| Formula | Symmetry | System | Functional | Remark | Result |
|---|---|---|---|---|---|
| Ba0.5Sr0.5HfO3/La0.5Y0.5ScO3 on Ba0.5Sr0.5HfO3(001) | - | - | an ML model of a dielectric-dependent hybrid+SOC | this method failed a lab check | barrier height for electrons going from Ba0.5Sr0.5HfO3 to La0.5Y0.5ScO3 0.55 eV |
| tetragonal YAl4 | I4/mmm | neutral vacancy on the Al sublattice, aluminum chemical potential at its upper limit | ML-r²SCAN | - | formation enthalpy 0.15 eV |
| cubic Bi2Zr2O7 | Fd-3m | Ti substituting for Zr, in the growth regime where the defect forms most readily | ML-r2SCAN with HSE06 band edges | further charges may be stable | formation energy with the Fermi level at midgap 0.19 eV |
| β-AlInxGa1−xO3 (x = 0.25)/β-Al0.75In0.5Ga0.75O3, coherently strained to (001)-oriented β-Ga2O3 | - | - | an ML model of a dielectric-dependent hybrid+SOC | this method failed a lab check | barrier height for electrons going from β-AlIn0.25Ga0.75O3 to β-Al0.75In0.5Ga0.75O3 -0.48 eV |
| hexagonal YAl3 | P63/mmc | - | ML-r²SCAN | - | estimated VBM–CBM gap 0.00 eV |
| a-MgSiOxNy (Mg:Si = 60:40, O:N = 93:7) | - | - | ML-HSE | a learned potential made the glass | estimated band gap Eg including band-tail states 4.59 eV |
| V2C on top of GaAs (110) | - | - | ML-r²SCAN | - | specific interfacial energy 1.56 J/m² |
| trigonal DyScPd2Ga2 | P-3m1 | - | ML-r²SCAN | - | ħω_p 4.85 eV |
| Ti (0001) (P63/mmc)/NaBr (100) (Fm-3m) contact | - | - | ML-r2SCAN+rVV10 with HSE06 band edges | this method failed a lab check | ΦBn 0.51 eV |
| amorphous Zn71In19W10 oxide | - | - | ML-r2SCAN+rVV10 | a learned potential made the glass | mass density 6.22 g/cm3 |
| Ni (111) deposited on SiC (11−20) (4H structure) | - | - | ML-r2SCAN+rVV10 with HSE06 band edges | - | ΦBn 1.60 eV |
| monoclinic LiBr3O8(001) surface | P21/c | from the bulk band edges | ML-r²SCAN | - | ionisation energy 7.87 eV |